Surrogate-model predictions for real and hypothetical materials (not calculations)

When SrCuSb2Ga2 in Pm is calculated with ML-r²SCAN, the average volume per atom is 25.0 Å3/atom.
When Co8Te18Pt6Rh3 in Pbam, orthorhombic is calculated with ML-r2SCAN+rVV10, the average volume per atom is 21.6 Å3/atom.
When Co2SnIr in Pmn21 is calculated with ML-r2SCAN+rVV10, the average volume per atom is 14.1 Å3/atom.
When AlZr2 in Fddd is calculated with ML-GGA-PBEsol, the average volume per atom is 20.1 Å3/atom.